However they are worded, all statements below give machine-learned estimates of the named method's results, not calculations or measurements. Some random noise has been added.

The entry for a single hafnium interstitial at the Si(100) face beneath a layer of Hf<sub>3</sub>Ge<sub>2</sub> (U3Si2 type) (remark: an idealized interface) records the ML-r²SCAN interface segregation energy (referenced to the dopant inside the semiconductor, negative if the best interface site attracts it) as -2.7 eV.
When a complex of substitutional iron and substitutional carbon (FeSi–CSi) in Si is treated with ML-HSE06, the pairing energy (neutral pair from neutral constituents, energy released on pairing) is about 0.6 eV.
The entry for Ag(111)/InTaO<sub>4</sub>(010) (wolframite type) with hydrogen at 1 monolayer coverage between film and substrate (remark: not checked against measurements) records the ML-r²SCAN relaxed separation work (lower of the values for leaving the impurity on the film or on the substrate) as 0.41 J/m2.
For the segregation energy (minimum dopant energy over interface sites minus its energy within the semiconductor) of the C_Si substitutional defect located at the SiGe(110)/Sb boundary (remark: an idealized interface), ML-r²SCAN yields -0.74 eV.
Result for the Rh(111)/LiTaO<sub>3</sub>(10-10) (lithium niobate type) stack with hydrogen at a coverage of 1/2 ML between the layers (remark: this method failed a lab check: a work of adhesion's change between two substrates), ML-r2SCAN+rVV10 level, relaxed separation work: 0.88 J/m2.
System: interstitial palladium at the interface between CaSi and Ge(110) (remark: an idealized interface); functional: ML-r²SCAN; dopant segregation energy (positive if the dopant prefers the semiconductor interior to every interface site): about -0.7 eV.
Entry for silicon at a site normally held by Se and boron on the Mo sublattice in adjacent positions in the MoSe<sub>2</sub> monolayer lattice: ML-HSE06 neutral binding energy (referenced to the two isolated neutral defects, positive if pairing is favoured) = about 2.33 eV.
At the ML-r2SCAN+rVV10 level, the relaxed work of separation (impurity left on the energetically preferred surface) for OsO<sub>2</sub>(110) (rutile type) coated with Au(001), with 6.2e14 phosphorus atoms per square centimetre at the boundary (remark: this method has passed no lab check, and failed one on pairs that react) is about 1.8 J/m2.
The value we adopt for the ML-HSE06 binding energy (positive if they attract) (between neutral defects) of Cu on Ge's site next to interstitial S in zinc-blende SiGe (F-43m, an ordered alloy) is 1.5 eV.
If you need the binding energy (positive if they attract) (between neutral defects) for the indium–hydrogen complex (InSn–HO) in rutile SnO$_2$, ML-HSE06 gives 1.2 eV.
Q: What is the ML-HSE06 association energy (neutral pair from neutral constituents, positive if bound) for a vacancy of Zn next to interstitial Zr in ZnTe (F-43m)? A: 3.45 eV.
System: the silver interstitial located at the Si(110)/Mo<sub>3</sub>Ge boundary (remark: an idealized interface); functional: ML-r²SCAN; interfacial segregation energy (energy at the preferred interface site, taking the semiconductor interior as zero): about -1.58 eV.
Note that the ML-r²SCAN interface segregation energy (lowest-energy interface site minus semiconductor bulk site) for selenium occupying one Si site at the plane of contact between Be and Si(110) (remark: an idealized interface) is -1.7 eV.
